A machine-learned model estimated all of the following values to approximate the stated functional; they are not calculations or measurements. Some random noise has been added.

[surrogate r2SCAN] The bulk-to-interface segregation energy for the vanadium interstitial at the buried interface of Al-covered Ge(111) (remark: an idealized interface) is about -1.92 eV.
Within the surrogate HSE06 approximation, the binding energy (drop in energy from two distant neutral defects to one neutral pair) for the 1NN complex of Ru on the Ge sublattice with the Cr-on-Ge substitution in SiGe, ordered as zinc blende (the real alloy is random) takes the value 0.31 eV.
What does surrogate HSE06 give for the neutral complex binding energy of θ-Al2O3 with Hf substituting for Al sitting right next to interstitial Ni? 1.1 eV.
Note that the surrogate r2SCAN segregation energy (final minus initial energy as the dopant leaves the semiconductor interior for the best interface site) for a substitutional P atom at an interface site in the Ti/Si(001) stack (remark: an idealized interface) is -1.26 eV.
What does surrogate HSE06 give for the incremental interstitial binding energy of one Ti atom in an interstitial position added to a vacancy whose nearest neighbours include one As in silicon (remark: all defects neutral)? 3.3 eV.
Our surrogate HSE06 estimate of the neutral-pair binding energy for a single Zn interstitial immediately neighbouring the Co-on-Ca substitution in CaF2 is 3.3 eV.
Result for the Ga(010)/CoSi(001) (FeSi structure) stack with F at an areal density of 11.5 nm^-2 between the layers (remark: not checked against measurements), surrogate r2SCAN level, relaxed work of separation (cost per unit area of detaching the film, with the impurity on the more favourable face): 1.0 J/m².
According to surrogate r2SCAN, the segregation energy (negative when the best interface site is more stable than a site inside the semiconductor) for a single Cu interstitial at an interface site in the V3Pd (relaxed from COD 1523039)/SiGe(110) stack (remark: an idealized interface) equals about -1.9 eV.
With surrogate HSE06, the stepwise interstitial binding energy for a monovacancy with three Si substituted in its first shell in germanium after capturing vanadium at an interstitial site (remark: all defects neutral) is 3.61 eV.
The impurity-modified work of separation that surrogate r2SCAN assigns to Au(111)/CoSi(110) (FeSi structure) with an amount of S equivalent to 0.36 ML between film and substrate (remark: not checked against measurements) is 0.61 J/m2.
The defect-pair binding energy (all species neutral, positive for attraction) obtained with surrogate HSE06 for the Ag interstitial next to substitutional Fe on the Si site in silicon is 2.0 eV.
